According to ML-r²SCAN, K in Pd at 900 K has a free energy of segregation to grain boundaries of -0.9 eV.

At the ML-r²SCAN level, IrGa on 6H-SiC(000-1) shows an interface energy of 1.0 J/m².